Predictions of a model fitted to DFT for known or invented materials (not first-principles results):

ML-r2SCAN run on ruthenium sesquisilicide (P6₃/mmc) finished: colour CIELAB (L*) = 69.5
ML-r2SCAN run on Bi9 Mn1 Pt5 Rh6 (P4mm) finished: colour CIELAB (L*) = 79.8
ML-r2SCAN run on Ag1 La3 Sb3 (C2/m) finished: colour CIELAB (L*) = 70.8
ML-r2SCAN run on B6 Nb2 W1 (P6/mmm) finished: colour CIELAB (L*) = 87.1
ML-r2SCAN run on Al4 Ba2 Cu1 Sn3 (P4̄m2) finished: colour CIELAB (L*) = 79.8
ML-r2SCAN run on Ag1 Mo24 Si7 (Im3̄) finished: colour CIELAB (L*) = 81.8
ML-r2SCAN run on Ga1 Hf1 Ir2 Os3 Re21 (I4̄m2) finished: colour CIELAB (L*) = 82.1
ML-r2SCAN run on Co1 Pt1 Ti2 (P4/mmm) finished: colour CIELAB (L*) = 75.3
ML-r2SCAN run on Al1 Ge3 Sm2 (Pnma) finished: colour CIELAB (L*) = 76.5
ML-r2SCAN run on Sr2Y2In3 (Cmcm) finished: colour CIELAB (L*) = 77.1
ML-r2SCAN run on Cu2IrSi2 (C2/m) finished: colour CIELAB (L*) = 76.6
ML-r2SCAN run on Zr2Al3 (Cmmm) finished: colour CIELAB (L*) = 76.8
ML-r2SCAN run on Ba1 Er1 Ni2 (I4̄m2) finished: colour CIELAB (L*) = 76.7
ML-r2SCAN run on dihafnium silicide (Fddd) finished: colour CIELAB (L*) = 75.6
ML-r2SCAN run on Zn20Co8PtRh21 (R-3m) finished: colour CIELAB (L*) = 81.4
ML-r2SCAN run on Ca2 Ni2 Sn3 (Cmcm) finished: colour CIELAB (L*) = 73.9
ML-r2SCAN run on Pt3 Rh2 (I4/mmm) finished: colour CIELAB (L*) = 90.4
ML-r2SCAN run on Ba1 Mg1 Pd4 Sn2 (P6̄m2) finished: colour CIELAB (L*) = 77.4
ML-r2SCAN run on Ti8Rh3Pd (P4/mmm) finished: colour CIELAB (L*) = 82.2
ML-r2SCAN+rVV10 run on La5Hf2Bi4TeAs4 (R-3) finished: colour CIELAB (L*) = 70.5
ML-r2SCAN run on Al8 Ir2 Ti1 (Immm) finished: colour CIELAB (L*) = 75.3
ML-r2SCAN run on Mg1 Pd1 Ti1 (P4/nmm) finished: colour CIELAB (L*) = 83.7
ML-r2SCAN run on Ag6Ge3Al2 (R-3m) finished: colour CIELAB (L*) = 88.1
ML-r2SCAN run on Ca2ZrPt3Mg4 (P-4m2) finished: colour CIELAB (L*) = 82.3
ML-r2SCAN run on Cu6 Ge8 Li2 Tb1 Yb3 (C2/m) finished: colour CIELAB (L*) = 73.9
ML-r2SCAN run on Pd1 Zn1 (P4/nmm) finished: colour CIELAB (L*) = 81.5
ML-r2SCAN run on Cs2KAg2F7 (I4/mmm) finished: colour CIELAB (L*) = 39.7
ML-r2SCAN run on Al1 B2 Ga1 Ta4 (P6̄m2) finished: colour CIELAB (L*) = 72.5
ML-r2SCAN run on Cr1 In8 (I4/m) finished: colour CIELAB (L*) = 91.7
ML-r2SCAN run on Co2Ni7 (P-31m) finished: colour CIELAB (L*) = 85.5
ML-r2SCAN run on Re1 Ta2 W6 (P6/mmm) finished: colour CIELAB (L*) = 79.5
ML-r2SCAN run on Co1 Pt2 Sc4 (R3̄m) finished: colour CIELAB (L*) = 73.9